ScFeP2 [P4/nmm] by ML-r2SCAN meta-GGA => estimated energy band gap 0.00 eV
β-Al1.25In0.25Ga0.5O3/β-Al0.5Ga1.5O3 on β-AlGaO3(001) by an ML model of a dielectric-dependent hybrid + spin-orbit coupling (remark: this method failed a lab check) => ΔE_c (β-Al0.5Ga1.5O3 relative to β-Al1.25In0.25Ga0.5O3) -0.23 eV
Nd2GaTe [R-3m] by ML-r2SCAN meta-GGA => heat of formation -1.13 eV per atom
Y2MgGaGe [Pmc21] by ML-r2SCAN meta-GGA => bulk modulus K 71 GPa
single-layer ZrS2 contacted by NiSi2 (111) by ML-r2SCAN+rVV10 => unrelaxed work of adhesion 0.72 J/m²
platinum silicide [Pnma] by ML-r2SCAN, quasi-harmonic to first order => direction-averaged linear expansion coefficient α_L(300 K) computed with the r2SCAN functional 9.1 ppm/K
Zr0.6Y0.4O1.8/GaN interface by ML-r2SCAN with hybrid band edges (remark: a learned potential made the glass; this method failed a lab check) => electron tunneling barrier 1.43 eV
PdO2 [P-3m1] by ML-HSE06 hybrid DFT => high-frequency dielectric constant 8.4
YSF (0001) [P63/mmc] on a MgB4 (100) [Pnma] substrate by ML-r2SCAN+rVV10 (remark: this method failed a lab check) => ideal work of separation 0.98 J/m²
YNi2Ga3 [Cmcm] by ML-r2SCAN meta-GGA => bulk resistivity at room temperature 23.9 μΩ·cm
interface of β-(AlxGa1−x)2O3 (x = 0.375) with β-AlxIn1−xGaO3 (x = 0.5), pseudomorphic on β-Al0.5Ga1.5O3(010) by an ML model of a dielectric-dependent hybrid + spin-orbit coupling (remark: this method failed a lab check) => ΔE_v (β-Al0.75Ga1.25O3 relative to β-Al0.5In0.5GaO3) -0.24 eV
sodium silicide [C2/c], P_Si center by ML-r2SCAN with HSE06 band edges (remark: further charges may be stable) => (+/0) charge transition level above the VBM 1.16 eV
Ag2AlIO6 [R3] by ML-HSE06 hybrid DFT => estimated energy band gap 1.99 eV
Ta6NbPd [Cmmm] by ML-r2SCAN meta-GGA => estimated energy band gap 0.00 eV
Ta2Co2AlSb [I-42d] by ML-r2SCAN and r2SCAN+rVV10 => high-frequency dielectric constant 19.3
glassy Lu0.61Ti0.15B0.13Al0.11O1.57 by ML-r2SCAN with HSE06's shift (remark: a learned potential made the glass; this method failed a lab check) => estimated Tauc gap energy E_T 4.44 eV
orthorhombic dysprosium orthoferrite by ML-r2SCAN meta-GGA => high-frequency dielectric constant 5.61
yttrium selenite [P63/m] by ML-r2SCAN meta-GGA => high-frequency dielectric constant 2.91
Be0.6Ti0.4O1.4/GaP interface by ML-r2SCAN with hybrid band edges (remark: a learned potential made the glass; this method failed a lab check) => electron tunneling barrier 0.58 eV
HfPd7La2 [I4/mmm] by ML-r2SCAN meta-GGA => heat of formation -0.87 eV per atom
Mg2SiS3 [Cc], temperature: 300 by ML-r2SCAN meta-GGA => average lattice thermal conductivity κ_L at 300 K without isotope scattering (Boltzmann transport equation, r2SCAN) 5.1 W/m-K
Mn3RhCrO6 [R-3c], neutral Rh vacancy, Rh-rich by ML-r2SCAN+U => defect formation enthalpy ΔH_f 1.36 eV
beryllium molybdate [P21/c] by ML-r2SCAN meta-GGA => high-frequency dielectric constant 2.93
Tl2Zn3Te4 [Ibam] by ML-r2SCAN+rVV10 => hole effective mass 0.54 m₀
LaTi5Cu3O13 [P4/mbm], La and Cu on each other's sites, charge: 0 by ML-r2SCAN meta-GGA => energy required to interchange two atoms on nearby lattice sites 2.50 eV
glassy Hf0.57Nb0.3Zr0.13O2.15 by ML-r2SCAN+rVV10 (remark: a learned potential made the glass) => density (d) 7.34 g/cc
Co6Ge2Si [Amm2], (120)-oriented surface by ML-r2SCAN meta-GGA => electron work function 4.66 eV
Mg2MnSc2S6 [C2/m] by ML-r2SCAN meta-GGA => effective mass of electrons 0.84 m₀
amorphous Si54B28O18 at 2.314 g/cm³ by ML-r2SCAN+rVV10 (remark: a learned potential made the glass) => per-atom formation energy -0.39 eV per atom
R-3 CaMgC2O6(21-34) on F-43m CdS(110) by ML-r2SCAN+rVV10 (remark: this method failed a lab check) => ideal work of separation 0.47 J/m²
Al (110) [Fm-3m] on a ScAuSn (110) [F-43m] substrate by ML-r2SCAN+rVV10 (remark: this method failed a lab check) => ideal work of separation 2.01 J/m²
K6BaCl8 [Fm-3m], (110) surface, from the bulk band edges by ML-r2SCAN+rVV10 => valence band maximum below the vacuum level 6.67 eV